Machine-learning estimates for real and hypothetical materials (not simulated directly)

Crystal; Symmetry; Case; Method; Remark; (0/+) level relative to the valence band maximum [eV]
MgAg2GeO4; #82; point defect Cu_Mg; ML-hybrid DFT (HSE06); further charges may be stable; 0.29
ZnGeO3; #161; point defect H_i; ML-r²SCAN with HSE06 band edges; further charges may be stable; 3.65
CaBa2O3; #71; point defect Cl_O; ML-r²SCAN with HSE06 band edges; further charges may be stable; 3.53
Mg3Te2Se; #9; point defect Cr_Mg; ML-r²SCAN+rVV10 with HSE06 band edges; further charges may be stable; 0.78